Output of a DFT surrogate.

| formula | symmetry | system | theory | remark | result |
|---|---|---|---|---|---|
| trigonal mercury sulfide | P3121, No. 152 | interstitial hydrogen atom (H_i) | an ML model of the study of a defect (r2SCAN+rVV10, against HSE06's band edges) | further charges may be stable | mid-gap defect formation energy in the most favourable chemical-potential limit 1.0 eV |
| triclinic SnAg2BaSeS3 | P1, No. 1 | strontium dopant on a barium site (SrBa), at the defect's most favorable μ limit | ML-r2SCAN+rVV10 with HSE06 band edges | further charges may be stable | defect formation energy at mid-gap 0.1 eV |
| Cd3MnTe4 | I-42m | Mg on Cd's site | an ML model of the study of a defect (r2SCAN+rVV10, against HSE06's band edges) | further charges may be stable | mid-gap defect formation energy in the most favourable chemical-potential limit 0.0 eV |
| monoclinic In2ScNa3S6 | C2/m, No. 12 | indium on the sodium site (InNa), at the defect's most favorable μ limit | ML-r2SCAN with HSE06 band edges | further charges may be stable | defect formation energy at mid-gap 0.0 eV |
| LaTeF | P21/m | interstitial F, in the growth that favours it most | ML-r2SCAN with HSE06 band edges | further charges may be stable | defect formation energy at mid-gap 1.4 eV |
| tetragonal zinc gallate | P4122, No. 91 | gallium self-interstitial (Ga_i), at the defect's most favorable μ limit | ML-r2SCAN with HSE06 band edges | further charges may be stable | defect formation energy at mid-gap 1.1 eV |
| monoclinic rhodium(III) iodide | C2/m, No. 12 | interstitial hydrogen atom (H_i) | an ML model of the study of a defect (r2SCAN+rVV10, against HSE06's band edges) | further charges may be stable | mid-gap defect formation energy in the most favourable chemical-potential limit 1.8 eV |
| La3YO6 | Ia-3 | Hf on La's site, in the growth that favours it most | ML-r2SCAN with HSE06 band edges | further charges may be stable | defect formation energy at mid-gap -1.2 eV |
| Ge4Se3S | P-1 | interstitial H, in the growth that favours it most | ML-r2SCAN+rVV10 with HSE06 band edges | further charges may be stable | defect formation energy at mid-gap 1.6 eV |
| orthorhombic Mn11Mg3LaTe5As7 | Imm2, No. 44 | chromium dopant on a lanthanum site (CrLa), at the defect's most favorable μ limit | ML-r2SCAN+rVV10 with HSE06 band edges | further charges may be stable | defect formation energy at mid-gap 1.4 eV |
| triclinic antimony oxysulfide | P-1, No. 2 | carbon dopant on an antimony site (CSb), at the defect's most favorable μ limit | ML-r2SCAN+rVV10 with HSE06 band edges | further charges may be stable | defect formation energy at mid-gap 2.9 eV |
| tetragonal ZnMg3O4 | P4/mmm, No. 123 | copper dopant on a magnesium site (CuMg), at the defect's most favorable μ limit | ML-r2SCAN with HSE06 band edges | further charges may be stable | defect formation energy at mid-gap 0.6 eV |
| triclinic rhenium ditelluride | P-1, No. 2 | interstitial aluminum atom (Al_i) | an ML model of the study of a defect (r2SCAN+rVV10, against HSE06's band edges) | further charges may be stable | mid-gap defect formation energy in the most favourable chemical-potential limit 2.8 eV |
| Be2BiF | P21/c | interstitial H, in the growth that favours it most | ML-r2SCAN+rVV10 with HSE06 band edges | further charges may be stable | defect formation energy at mid-gap 1.1 eV |
| tetragonal MnLiP | P4/nmm, No. 129 | lithium monovacancy (VLi), at the defect's most favorable μ limit | ML-r2SCAN+rVV10 with HSE06 band edges | further charges may be stable | defect formation energy at mid-gap 0.3 eV |
| monoclinic AgBSeS | Pm, No. 6 | silver monovacancy (VAg), at the defect's most favorable μ limit | ML-r2SCAN+rVV10 with HSE06 band edges | further charges may be stable | defect formation energy at mid-gap -0.4 eV |
| orthorhombic GaYO3 | Pnma, No. 62 | interstitial silver atom (Ag_i) | an ML model of the study of a defect (r2SCAN, against HSE06's band edges) | further charges may be stable | mid-gap defect formation energy in the most favourable chemical-potential limit 6.7 eV |
| tetragonal AlGaAs2 | P-4m2, No. 115 | interstitial hydrogen atom (H_i), at the defect's most favorable μ limit | ML-r2SCAN with HSE06 band edges | further charges may be stable | defect formation energy at mid-gap 2.1 eV |
| orthorhombic ZnCd2S3 | Imm2, No. 44 | fluorine dopant on a sulfur site (FS) | an ML model of the study of a defect (r2SCAN, against HSE06's band edges) | further charges may be stable | mid-gap defect formation energy in the most favourable chemical-potential limit 0.5 eV |
| tetragonal tellurium dioxide | P41212, No. 92 | fluorine dopant on a tellurium site (FTe), at the defect's most favorable μ limit | ML-r2SCAN with HSE06 band edges | further charges may be stable | defect formation energy at mid-gap 2.2 eV |
| tetragonal ZnCd2MgTe4 | I-4, No. 82 | nitrogen dopant on a tellurium site (NTe), at the defect's most favorable μ limit | ML-r2SCAN+rVV10 with HSE06 band edges | further charges may be stable | defect formation energy at mid-gap 2.2 eV |
| monoclinic titanium triselenide | P21/m, No. 11 | iodine dopant on a selenium site (ISe), at the defect's most favorable μ limit | ML-r2SCAN+rVV10 with HSE06 band edges | further charges may be stable | defect formation energy at mid-gap 1.7 eV |
| triclinic barium hexatitanate | P-1, No. 2 | chlorine dopant on an oxygen site (ClO) | an ML model of the study of a defect (r2SCAN, against HSE06's band edges) | further charges may be stable | mid-gap defect formation energy in the most favourable chemical-potential limit 0.5 eV |
| tetragonal CuSrTeF | P4/nmm, No. 129 | neodymium dopant on a strontium site (NdSr), at the defect's most favorable μ limit | ML-r2SCAN with HSE06 band edges | further charges may be stable | defect formation energy at mid-gap 1.5 eV |